Neural-network predictions for known or invented materials (not first-principles results)

According to ML-r²SCAN, amorphous SiMgTaO$_{x}$N$_{y}$ (Si:Mg:Ta = 52:39:9, O:N = 83:17) (remark: a learned potential made the glass) has an estimated bandgap energy with band tails included of 3.42 eV.
According to ML-r2SCAN+rVV10 with HSE06 band edges, Os(0001) deposited on wolframite-structured MgWO$_{4}$($\bar{1}$11) has a Φ$_{Bn}$ of 1.14 eV.
According to ML-r2SCAN+U, Tb2TiO5 (Pnma) has a hole effective mass m$_{p}$* of 2.60 m_0.
At the ML-r2SCAN+rVV10 level, a Pt(110) contact to 1L-PtTe$_{2}$ shows an energy per unit area to separate the interface into unrelaxed slabs of 2.17 J/m².
According to ML-r2SCAN+rVV10, the (010) surface of In4PAs3 (Pmn21) has an ionization energy of 5.08 eV.
According to ML-r2SCAN+U+rVV10, MnVInCl$_{6}$ (P312) has an electron band mass of 2.72 m_0.
According to ML-r2SCAN+rVV10, Pb(001) on TiN(001) (rock salt structure) (remark: this method failed a lab check) has an interface separation energy of 0.84 J/m².
At the ML-r2SCAN, quasi-harmonic to first order level, ScFAlSn (F-43m) shows a direction-averaged linear expansion coefficient α$_{L}$(300 K) computed with the r2SCAN functional of 20.7 ×10⁻⁶ K⁻¹.
At the ML-r²SCAN level, a-SiO$_{2}$/(Ca,La)O$_{x}$/a-HfO$_{2}$ (Ca:La = 75:25 in the interlayer) (remark: a learned potential made the glass; this method failed a lab check; the HfO2 is largely crystalline) shows a shift in threshold voltage of -0.832 V.
According to ML-r2SCAN+rVV10 with HSE06 band edges, OsAs$_{2}$(010) grown on KPrO$_{2}$(0001), lattice match 2 (remark: 4f levels left out) has a valence band lineup (OsAs$_{2}$ measured from KPrO$_{2}$) of -0.31 eV.
According to ML-r2SCAN+rVV10 on a learned potential's paths, Cl interstitial migration in Tl2PtCl4 (P4/mmm, No. 123) (ion charge: -1, path: the easiest) has an activation energy for migration of 0.71 eV.
At the ML-HSE level, CsBa2NpO6 (R3) shows an estimated energy band gap of 3.28 eV.
According to ML-r²SCAN, the (11$\bar{1}$) face of ordered ZnSnAs$_{0.5}$P$_{1.5}$ (C2) has a surface energy per unit area of 0.79 J/m².
According to ML-r2SCAN+rVV10, glassy (Y2O3)0.37(TiO2)0.63 (remark: a learned potential made the glass) has a formation energy per atom of -3.65 eV/atom.
According to ML-r²SCAN, Sr$_{2}$Mg (P$\bar{3}$m1) has a formation energy from the elements of 0.02 eV/atom.
According to ML-HSE, F on O's site in ZnAl2O4 (Fd-3m) (remark: further charges may be stable) has a (0/+) charge transition level above the VBM of 5.84 eV.